Estimates for ideal, clean interfaces

| Compound | Method | Remark | Result |
|---|---|---|---|
| Fd-3m PrPt2(100) on Fd-3m Si(100) | estimated r2SCAN+rVV10 | this method failed a lab check: work of separation | separation work 3.5 J/m² |
| Ta2C (10-10) (P-3m1)/Sc2C (0001) (P-3m1) junction | estimated r2SCAN+rVV10 | - | separation work 4.38 J/m² |
| ZrNi3 (0001) (P6_3/mmc)/TaN (10-10) (P-62m) junction | estimated r2SCAN+rVV10 | - | separation work 3.96 J/m² |
| Cr3C2 (001) (Pnma)/MnSb (10-10) (P6_3/mmc) junction | estimated r2SCAN+rVV10 | - | separation work 2.74 J/m² |
| AcH2 (111) (Fm-3m)/HfRu (110) (Pm-3m) junction | estimated r2SCAN+rVV10 | - | separation work 2.2 J/m² |
| Ti3AlN (110) (Pm-3m)/TiSi2 (001) (Fddd) junction | estimated r2SCAN+rVV10 | - | separation work 3.99 J/m² |
| W2C (101) (Pbcn)/CuRhO2 (10-14) (R-3m) junction | estimated r2SCAN+rVV10 | this method failed a lab check: work of separation | separation work 4.14 J/m² |
| TaSi2 (10-10) (P6_422)/MoB (001) (I4_1/amd) junction | estimated r2SCAN+rVV10 | - | separation work 3.5 J/m² |
| CuPd(110) on C-ended Ti3AlC(001) (antiperovskite structure) | estimated r2SCAN+rVV10 | this method has passed no lab check, and failed one on pairs that react | ideal work of separation (W_sep) 3.42 J/m² |
| IrO2 (101) (P4_2/mnm)/CsICl2 (01-12) (R-3m) junction | estimated r2SCAN+rVV10 | this method failed a lab check: work of separation | separation work 0.73 J/m² |
| Mo2N (001) (I4_1/amd)/NbIr3 (110) (Pm-3m) junction | estimated r2SCAN+rVV10 | - | separation work 4.21 J/m² |
| Dy (0001) (P6_3/mmc)/Tm2O2S (01-11) (P-3m1) junction | estimated r2SCAN+rVV10 | this method failed a lab check: work of separation | separation work 2.09 J/m² |
| Lu (10-11) (P6_3/mmc)/SiC2N4 (100) (Pn-3m) junction | estimated r2SCAN+rVV10 | this method failed a lab check: work of separation | separation work 2.66 J/m² |
| InGaP2 (112) (P-4m2) [zincblende (110)]/InP (110) (F-43m) junction | estimated r2SCAN+rVV10 | - | separation work 1.72 J/m² |
| TbTe (100) (Fm-3m)/Hf2Si (101) (I4/mcm) junction | estimated r2SCAN+rVV10 | - | separation work 1.61 J/m² |
| ScAl3 (110) (Pm-3m)/Ba3Nb2O8 (01-12) (R-3m) junction | estimated r2SCAN+rVV10 | this method failed a lab check: work of separation | separation work 1.25 J/m² |
| Fm-3m Al(100) on P4/nmm SrHCl(001) | estimated r2SCAN+rVV10 | this method failed a lab check: work of separation | separation work 0.25 J/m² |
| Hf5Ge3 (10-11) (P6_3/mcm)/ZnCr2O4 (110) (Fd-3m) junction | estimated r2SCAN+rVV10 | this method failed a lab check: work of separation | separation work 3.11 J/m² |
| P4/mmm FePt(001) on Pm-3m PdCu3(100) | estimated r2SCAN+rVV10 | - | separation work 3.63 J/m² |
| InOF (101) (Fddd)/AlNbO4 (110) (C2/m) junction | estimated r2SCAN+rVV10 | - | separation work 1.16 J/m² |
| Fm-3m DyH2(111) on Fd-3m Bi2Ru2O7(111) | estimated r2SCAN+rVV10 | - | separation work 3.38 J/m² |
| NbRh3 (110) (Pm-3m)/HfN (100) (Fm-3m) junction | estimated r2SCAN+rVV10 | - | separation work 3.45 J/m² |
| Ti2N (110) (P4_2/mnm)/ZnO (11-20) (P6_3mc) junction | estimated r2SCAN+rVV10 | this method failed a lab check: work of separation | separation work 3.5 J/m² |
| SrCN2 (01-12) (R-3m)/KCl (110) (Fm-3m) junction | estimated r2SCAN+rVV10 | - | separation work 0.41 J/m² |